amorphous Mo73Al22P5 was studied in ML-r2SCAN (remark: a learned potential made the glass), where its ΔE_f equals 0.07 eV atom⁻¹. amorphous La62Zr38 oxide was studied in ML-r2SCAN+rVV10 (remark: a learned potential made the glass), where its ΔE_f equals -3.72 eV atom⁻¹. a-InHfWGaOx (In:Hf:W:Ga = 61:28:8:3) was studied in ML-r2SCAN+rVV10 (remark: a learned potential made the glass), where its ΔE_f equals -2.42 eV atom⁻¹. Within ML-r2SCAN+rVV10, amorphous Co55Ti45 oxide (remark: a learned potential made the glass) is found to have a ΔE_f of -2.55 eV atom⁻¹. a-HfGeTaSiOx (Hf:Ge:Ta:Si = 67:14:13:6) was studied in ML-r2SCAN+rVV10 (remark: a learned potential made the glass), where its ΔE_f equals -3.29 eV atom⁻¹. Within ML-r2SCAN, Fe–Sc–P metallic glass (77 at.% Fe, 10 at.% Sc and 13 at.% P) (remark: a learned potential made the glass) is found to have a ΔE_f of -0.12 eV atom⁻¹. amorphous Co71Y14B15 was studied in ML-r2SCAN (remark: a learned potential made the glass), where its ΔE_f equals -0.01 eV atom⁻¹. Within ML-r2SCAN+rVV10, amorphous Si78Li22 oxide (remark: a learned potential made the glass) is found to have a ΔE_f of -2.90 eV atom⁻¹. Within ML-r2SCAN+rVV10, a-ScWAlMgOx (Sc:W:Al:Mg = 55:21:15:9) (remark: a learned potential made the glass) is found to have a ΔE_f of -3.22 eV atom⁻¹. Within ML-r2SCAN+rVV10, amorphous Ta61Si39 oxide (remark: a learned potential made the glass) is found to have a ΔE_f of -2.99 eV atom⁻¹. Fe–Co–Hf–B metallic glass (67 at.% Fe, 23 at.% Co, 3 at.% Hf and 7 at.% B) was studied in ML-r2SCAN (remark: a learned potential made the glass), where its ΔE_f equals 0.06 eV atom⁻¹. Within ML-r2SCAN+rVV10, a-Ag–Si–Te (11 at.% Ag, 3 at.% Si and 86 at.% Te) (remark: a learned potential made the glass) is found to have a ΔE_f of 0.10 eV atom⁻¹. Within ML-r2SCAN, Fe–Co–B–P metallic glass (63 at.% Fe, 17 at.% Co, 11 at.% B and 9 at.% P) (remark: a learned potential made the glass) is found to have a ΔE_f of -0.04 eV atom⁻¹. amorphous Se57Al43 oxide was studied in ML-r2SCAN+rVV10 (remark: a learned potential made the glass), where its ΔE_f equals -1.88 eV atom⁻¹. Within ML-r2SCAN+rVV10, a-SiTaNbZrOx (Si:Ta:Nb:Zr = 65:15:13:7) (remark: a learned potential made the glass) is found to have a ΔE_f of -2.99 eV atom⁻¹. Within ML-r2SCAN+rVV10, amorphous Hf53Mo41Ti6 oxide (remark: a learned potential made the glass) is found to have a ΔE_f of -3.04 eV atom⁻¹. a-Mo–B (32 at.% Mo and 68 at.% B, 2.172 g/cc) was studied in ML-r2SCAN+rVV10 (remark: a learned potential made the glass), where its ΔE_f equals 0.04 eV atom⁻¹. a-Mg-O-N (N/(N+O) = 0.43) was studied in ML-r2SCAN+rVV10 (remark: a learned potential made the glass), where its ΔE_f equals -1.68 eV atom⁻¹. a-Si-Al-La-O-N (cation ratio Si:Al:La = 58:23:19, N/(N+O) = 0.39) was studied in ML-r2SCAN+rVV10 (remark: a learned potential made the glass), where its ΔE_f equals -2.41 eV atom⁻¹. Within ML-r2SCAN+rVV10, a-B–C–Te (31 at.% B, 12 at.% C and 57 at.% Te, 2.551 g/cc) (remark: a learned potential made the glass) is found to have a ΔE_f of 0.29 eV atom⁻¹. Co–Ta–Ni metallic glass (45 at.% Co, 35 at.% Ta and 20 at.% Ni) was studied in ML-r2SCAN (remark: a learned potential made the glass), where its ΔE_f equals 0.00 eV atom⁻¹. amorphous titanium silicon zirconium oxide (Si/(Ti+Si+Zr) = 0.4, Zr/(Ti+Si+Zr) = 0.13) was studied in ML-r2SCAN+rVV10 (remark: a learned potential made the glass), where its ΔE_f equals -3.18 eV atom⁻¹. Zr–Nb–B metallic glass (83 at.% Zr, 5 at.% Nb and 12 at.% B) was studied in ML-r2SCAN (remark: a learned potential made the glass), where its ΔE_f equals 0.01 eV atom⁻¹. Within ML-r2SCAN+rVV10, amorphous B45Si43P12 oxide (remark: a learned potential made the glass) is found to have a ΔE_f of -2.68 eV atom⁻¹. Within ML-r2SCAN+rVV10, amorphous Ga63Si33Zr4 oxide (remark: a learned potential made the glass) is found to have a ΔE_f of -2.38 eV atom⁻¹. Within ML-r2SCAN+rVV10, a-HfLuOx (Hf:Lu = 51:49) (remark: a learned potential made the glass) is found to have a ΔE_f of -3.76 eV atom⁻¹. a-AlLaTiPOx (Al:La:Ti:P = 41:21:20:18) was studied in ML-r2SCAN+rVV10 (remark: a learned potential made the glass), where its ΔE_f equals -3.26 eV atom⁻¹. a-Si-Mg-O-N (cation ratio Si:Mg = 86:14, N/(N+O) = 0.77) was studied in ML-r2SCAN+rVV10 (remark: a learned potential made the glass), where its ΔE_f equals -1.48 eV atom⁻¹. Within ML-r2SCAN+rVV10, a-Mg–P–Te (22 at.% Mg, 4 at.% P and 74 at.% Te) (remark: a learned potential made the glass) is found to have a ΔE_f of -0.24 eV atom⁻¹. Within ML-r2SCAN+rVV10, a-Si-B-O-N (cation ratio Si:B = 70:30, N/(N+O) = 0.05) (remark: a learned potential made the glass) is found to have a ΔE_f of -2.74 eV atom⁻¹. Within ML-r2SCAN+rVV10, a-WAlZrOx (W:Al:Zr = 44:35:21) (remark: a learned potential made the glass) is found to have a ΔE_f of -2.76 eV atom⁻¹. Within ML-r2SCAN+rVV10, amorphous Sc60Sn40 oxide (remark: a learned potential made the glass) is found to have a ΔE_f of -2.90 eV atom⁻¹.